Approximate values from a learned model for real and hypothetical materials (not simulated directly)

1. amorphous Sn<sub>19.5</sub>Ge<sub>8.7</sub>In<sub>4.5</sub>Mg<sub>2.1</sub>O<sub>65.2</sub>: ML-r2SCAN+rVV10 (remark: a learned potential made the glass) density 5.97 g/cm³
2. amorphous GaTe (atomic ratio Ga:Te = 15:85): ML-r2SCAN+rVV10 (remark: a learned potential made the glass) density 5.56 g/cm³
3. amorphous W61Zr16N23: ML-DFT-r2SCAN (remark: a learned potential made the glass) density 14.49 g/cm³
4. amorphous Se27P28Te22S23: ML-r2SCAN+rVV10 (remark: a learned potential made the glass) density 3.77 g/cm³
5. amorphous InTe (atomic ratio In:Te = 9:91): ML-r2SCAN+rVV10 (remark: a learned potential made the glass) density 5.79 g/cm³
6. amorphous Hf<sub>21</sub>Y<sub>13</sub>Al<sub>4.2</sub>O<sub>50.1</sub>N<sub>11.8</sub>: ML-r2SCAN+rVV10 (remark: a learned potential made the glass) density 7.56 g/cm³
7. amorphous InGeSb (atomic ratio In:Ge:Sb = 14:42:44): ML-r2SCAN+rVV10 (remark: a learned potential made the glass) density 5.98 g/cm³
8. amorphous B90Si6Fe4 oxide: ML-r2SCAN+rVV10 (remark: a learned potential made the glass) density 2.05 g/cm³
9. amorphous Zr<sub>16.1</sub>Si<sub>15.8</sub>Al<sub>1.7</sub>O<sub>66.4</sub>: ML-r2SCAN+rVV10 (remark: a learned potential made the glass) density 3.77 g/cm³
10. amorphous B<sub>22.8</sub>In<sub>9.2</sub>Al<sub>8</sub>O<sub>60</sub>: ML-r2SCAN+rVV10 (remark: a learned potential made the glass) density 3.58 g/cm³
11. amorphous GeSeS (atomic ratio Ge:Se:S = 4:30:66): ML-r2SCAN+rVV10 (remark: a learned potential made the glass) density 2.76 g/cm³
12. amorphous In41Al26Sn23Si10 oxide: ML-r2SCAN+rVV10 (remark: a learned potential made the glass) density 5.55 g/cm³
13. amorphous LaTeS (atomic ratio La:Te:S = 15:49:36): ML-r2SCAN+rVV10 (remark: a learned potential made the glass) density 5.03 g/cm³
14. amorphous Hf<sub>25.83</sub>Mg<sub>10.33</sub>La<sub>0.74</sub>O<sub>63.1</sub>: ML-r2SCAN+rVV10 (remark: a learned potential made the glass) density 8.17 g/cm³
15. FeTa glass (atomic ratio Fe:Ta = 85:15): ML-DFT-r2SCAN (remark: a learned potential made the glass) density 9.68 g/cm³
16. amorphous Fe58W34Sr8 oxynitride with 8% N: ML-r2SCAN+rVV10 (remark: a learned potential made the glass) density 5.76 g/cm³
17. amorphous LaTe (atomic ratio La:Te = 47:53): ML-r2SCAN+rVV10 (remark: a learned potential made the glass) density 6.10 g/cm³
18. amorphous B<sub>23.4</sub>Sc<sub>19.9</sub>O<sub>40.3</sub>N<sub>16.4</sub>: ML-r2SCAN+rVV10 (remark: a learned potential made the glass) density 2.99 g/cm³
19. amorphous AsTeSe (atomic ratio As:Te:Se = 17:36:47): ML-r2SCAN+rVV10 (remark: a learned potential made the glass) density 4.96 g/cm³
20. amorphous Hf50Lu23Zr20Si7 oxynitride with 29% N: ML-r2SCAN+rVV10 (remark: a learned potential made the glass) density 8.48 g/cm³
21. TaCuTi glass (atomic ratio Ta:Cu:Ti = 76:19:5): ML-DFT-r2SCAN (remark: a learned potential made the glass) density 14.76 g/cm³
22. amorphous Sn81Ag11Zn8 oxide: ML-r2SCAN+rVV10 (remark: a learned potential made the glass) density 6.63 g/cm³
23. FeHfAl glass (atomic ratio Fe:Hf:Al = 72:15:13): ML-DFT-r2SCAN (remark: a learned potential made the glass) density 8.61 g/cm³
24. amorphous Ge24Se48S28: ML-r2SCAN+rVV10 (remark: a learned potential made the glass) density 3.55 g/cm³
25. amorphous FeGeSbTe (atomic ratio Fe:Ge:Sb:Te = 26:20:21:33): ML-r2SCAN+rVV10 (remark: a learned potential made the glass) density 6.03 g/cm³
26. a-Si26Sb36S38 (at.%): ML-r2SCAN+rVV10 (remark: a learned potential made the glass) density 3.57 g/cm³
27. amorphous B<sub>23.9</sub>Ba<sub>23.4</sub>Al<sub>2.5</sub>O<sub>25.1</sub>N<sub>25.1</sub>: ML-r2SCAN+rVV10 (remark: a learned potential made the glass) density 4.34 g/cm³
28. amorphous Hf63Si29Al8 oxynitride with 48% N: ML-r2SCAN+rVV10 (remark: a learned potential made the glass) density 7.68 g/cm³
29. amorphous Ge54Te46: ML-r2SCAN+rVV10 (remark: a learned potential made the glass) density 5.50 g/cm³
30. amorphous In<sub>21.4</sub>Zn<sub>15.1</sub>Sn<sub>5.5</sub>O<sub>58.1</sub>: ML-r2SCAN+rVV10 (remark: a learned potential made the glass) density 6.50 g/cm³
31. amorphous Ti<sub>20.7</sub>Zr<sub>12.7</sub>O<sub>66.7</sub>: ML-r2SCAN+rVV10 (remark: a learned potential made the glass) density 4.58 g/cm³
32. ZrAlHf glass (atomic ratio Zr:Al:Hf = 56:37:7): ML-DFT-r2SCAN (remark: a learned potential made the glass) density 5.95 g/cm³